# Properties predicted by machine learning for possibly hypothetical materials

crystal	space group	functional	shear elastic modulus [GPa]
Ba3Ni2O7	Cmc21	ML-r2SCAN+U	40.5
Ti4PN2S	P-6m2	ML-DFT-PBEsol	137
tetragonal Sc<sub>7</sub>Pt<sub>2</sub>Te<sub>2</sub>	I-4	ML-r2SCAN+rVV10	35.0
cubic Cs<sub>4</sub>SnO<sub>4</sub>	P-43n	ML-r2SCAN+rVV10	9.7
monoclinic SnBr<sub>4</sub>	P2<sub>1</sub>/c	ML-r2SCAN+rVV10	4.42
orthorhombic La<sub>10</sub>GaBiAs<sub>2</sub>O<sub>3</sub>	P2<sub>1</sub>2<sub>1</sub>2<sub>1</sub>	ML-DFT-r2SCAN	29.8
orthorhombic NaPdPtO<sub>4</sub>	Imma	ML-DFT-r2SCAN	33.7
trigonal BaSnP<sub>2</sub>Se<sub>8</sub>	P-3	ML-r2SCAN+rVV10	18.2
rhombohedral Li<sub>2</sub>Fe(O<sub>2</sub>)(PO<sub>4</sub>)	R3m	ML-r2SCAN+U	49
Hg2Hf3Se8	P213	ML-r2SCAN+rVV10	16.3
trigonal Sc<sub>3</sub>Sn<sub>7</sub>Si<sub>5</sub>	P31m	ML-DFT-r2SCAN	30.8
Hf2TaSn	P4/mmm	ML-DFT-r2SCAN	62
tetragonal Y<sub>2</sub>ScMg<sub>3</sub>	P4/mmm	ML-DFT-r2SCAN	26.3
rhombohedral Ca<sub>3</sub>Sc<sub>4</sub>O<sub>9</sub>	R3	ML-DFT-r2SCAN	70
monoclinic SrV<sub>2</sub>SbO<sub>8</sub>	C2/m	ML-r2SCAN+U	28.5
Sr3ZnS4	P-43m	ML-DFT-r2SCAN	8.8
monoclinic K<sub>2</sub>CaI<sub>4</sub>	C2/m	ML-DFT-r2SCAN	5.1
cubic Ba<sub>3</sub>MnAlSiRh	F-43m	ML-DFT-r2SCAN	16.1
ScAlCS	Pna21	ML-DFT-r2SCAN	62
tetragonal Cu<sub>2</sub>Pd<sub>5</sub>MnO<sub>8</sub>	P4<sub>1</sub>22	ML-r2SCAN+U	38.2
trigonal YB	P-3m1	ML-r2SCAN+rVV10	41.8
monoclinic Re<sub>2</sub>Sn<sub>2</sub>AsN	C2/m	ML-r2SCAN+rVV10	52
tetragonal Hf<sub>5</sub>Fe<sub>2</sub>Bi	P4/mmm	ML-DFT-r2SCAN	45.8
CdGaSiAs3	P21	ML-DFT-r2SCAN	37.8